{"compound": "La6 Pd1 Pt2", "space_group": "C2/m, monoclinic", "method": "ML-r²SCAN", "position of the reflectivity dip [nm]": 405}
{"compound": "Al1 Cu2 Rh1", "space_group": "Pmmm, orthorhombic", "method": "ML-r²SCAN", "position of the reflectivity dip [nm]": 493}